ZrAl3 (001) covered by BaSb2O6 (11-20) / ML-r²SCAN+rVV10 (remark: this method failed a lab check) / ideal work of separation: 3.21 J m-2